Se<sub>18</sub>H<sub>17</sub>FO<sub>2</sub>Te (space group P-1, no. 2) was studied in ML-r²SCAN+SOC, where its valence-band spin-splitting strength α<sub>v</sub> equals 0.0000 eV Å.
Within ML-r2SCAN, Ba2CuGa2 (space group C2/m) is found to have a wavelength at the reflectance minimum of 479 nm.